Estimates, from a fitted model

# ML-estimated formation enthalpy [eV/atom]; ML-estimated atomic volume Ω [Å³ per atom]; ML-estimated melting temperature [kelvin]
Rb5ReO6 | -1.81, 19.62, 1051
Cs2MgF4 | -3.38, 19.28, 978
P6322 Fe1.75Mn0.25N0.91 | -0.19, 10.00, 1445
BaBi | -1.05, 42.2, 1361
In0.15Yb1.85Se3 | -1.83, 25.4, 1692
LiNi2 | -0.06, 11.95, 1274
Sc5O3 | -2.51, 14.11, 2307
Ru2O3 | -1.00, 10.34, 1638
Co2Tl5 | 0.17, 21.7, 710
Co3Ge | -0.13, 11.36, 1351
CrCl5 | -0.78, 26.0, 333
Ag2Ga3.2Al0.8O7 | -1.93, 11.70, 1580
RbNa6Dy2GaCl16 | -2.19, 26.1, 791
MnPRu2 | -0.48, 12.76, 1765
Na8MoB12O25 | -2.50, 11.68, 981
Mo4N2O13F8 | -1.76, 14.04, 515